Compound & Space group & Functional & Im ε_inter at ħω = 0.75 eV \\
\hline
CaIr2 & Fd-3m & ML-DFT (r2SCAN) & 43.8 \\
NbRh2Ir & Ama2 & ML-DFT (r2SCAN) & 35.9 \\
Y6AgAu5 & Cmmm & ML-DFT (r2SCAN) & 46.2 \\
BaCuP2 & Fmm2 & ML-DFT (r2SCAN) & 11.0 \\
PuSbSn & I4/mmm & ML-DFT (r2SCAN) & 52 \\
TaAuMg & P-62m & ML-DFT (r2SCAN) & 47.5 \\
CaGa2Si5Ag4Sn & P42/mnm & ML-DFT (r2SCAN) & 50.7 \\
Sr7EuSi6Au2 & P4/mmm & ML-DFT (r2SCAN) & 15.3 \\
SrPtSn2Ge & I4mm & ML-DFT (r2SCAN) & 39.8 \\
Ba2Pd6SnSi & C2/m & ML-DFT (r2SCAN) & 27.8 \\
Ba4HfAgOF3 & P63/mmc & ML-DFT (r2SCAN) & 13.5 \\
Mg15Ag2Sn2BiAs2 & P4/mmm & ML-DFT (r2SCAN) & 16.6 \\
ZnGa5 & Cmmm & ML-DFT (r2SCAN) & 85 \\
Na4MgZnGe8Rh6 & P-4m2 & ML-DFT (r2SCAN) & 45.3 \\
Ti2GaNi & P63/mmc & ML-DFT (r2SCAN) & 42.4 \\
Ca3Mg2Ga2 & Immm & ML-DFT (r2SCAN) & 33.6 \\
Y9Pd2Rh4Au3 & R-3m & ML-DFT (r2SCAN) & 29.0 \\
Ir3AlGa2 & P4/mmm & ML-DFT (r2SCAN) & 25.7 \\
Ba3Mg2Ag7 & R-3m & ML-DFT (r2SCAN) & 58 \\
Pd3Cu2Sn & Cmmm & ML-DFT (r2SCAN) & 41.6 \\
S3Ag5 & Cmmm & ML-DFT (r2SCAN) & 6.3 \\
Ca2Nb2Pd3 & C2/m & ML-DFT (r2SCAN) & 41.5 \\
Li3Mg2Mn3GaIr3 & P-3c1 & ML-DFT (r2SCAN) & 39.0 \\
GdPdMg & P63/mmc & ML-DFT (r2SCAN) & 50.6 \\